Machine-learning estimates, not calculations

wurtzite ZnO, Sc at a Zn site beside a S_O substitution | surrogate HSE06 | complex binding energy with E_F at the conduction band's bottom -0.22 eV
monoclinic HfO2, Zr_Hf substitution next to a Hf_i interstitial | ML-predicted HSE06 | energy lowering upon pairing, Zr_Hf(0) + Hf_i(+1) → Zr_Hf–Hf_i(+1) 0.32 eV
rutile GeO2, In_Ge-Sb_Ge complex | ML-predicted HSE06 | binding energy (positive if they attract) (Fermi level at mid-gap) 0.41 eV
4H-SiC (P63mc), S occupying one Si site as a nearest neighbour of substitutional Sn on the Si site | ML-estimated HSE06 | binding energy (positive if they attract) (S_Si(+2) + Sn_Si(0) → S_Si–Sn_Si(+2)) 0.05 eV
silicon, first-neighbour pair formed by the Na interstitial and the Mg_Si substitutional defect | ML-HSE06 | stabilization energy of the pair in Mg_Si(-1) + Na_i(+1) → Mg_Si–Na_i(0) 0.79 eV
GaN, defect pair of vanadium at an interstitial site and Li at an interstitial site | ML-predicted HSE06 | pair binding energy for (Li_i–vanadium_i)⁴⁺ formed from Li_i⁺ + vanadium_i³⁺ (positive if bound) -1.06 eV
alpha-Al2O3, complex of an interstitial O atom and Sn substituting for Al at nearest-neighbour separation | ML-estimated HSE06 (remark: shallow levels aren't counted) | thermodynamic charge transition level (-1/-3) from the valence band 6.43 eV
diamond, nearest-neighbor pair of Co in place of one C atom and substitutional As on the C sublattice | ML-predicted HSE06 | binding energy (Fermi level at mid-gap) 0.68 eV
monoclinic ZrO2, Cr atom at an interstitial site in the +2 charge state | surrogate r2SCAN | migration enthalpy 2.7 eV
monoclinic Ga2O3, complex of Ag occupying one Ga site and a single Sr atom replacing Ga at nearest-neighbour separation | surrogate HSE06 (remark: shallow levels aren't counted) | transition level above valence band (-1/-2) 2 eV
wurtzite AlN, nearest-neighbor pair of Hf at an Al site and Br substituting for N | ML-HSE06 (remark: shallow levels aren't counted) | energy of the +3/+2 transition above the valence band top 3.29 eV
zinc-blende GaAs, Al atom occupying a Ga site next to Mg in place of one Ga atom | surrogate HSE06 | pair binding energy (Al_Ga(0) + Mg_Ga(-1) → Al_Ga–Mg_Ga(-1)) -0.01 eV
Hf0.5Zr0.5O2 in hafnia's polar orthorhombic form, with Hf and Zr in alternate (001) planes, complex of a C_O substitution and Ti replacing a Zr atom | surrogate HSE06 (remark: shallow levels aren't counted) | transition level above valence band (+2/-2) 3.27 eV